Rough figures, taken from calculations and perturbed at random

Compound  System  Theory  Binding energy of the pair in charge state +3 [eV]
monoclinic HfO2  substitutional N on the O sublattice next to Ta on the Hf site  approximate HSE06  -0.43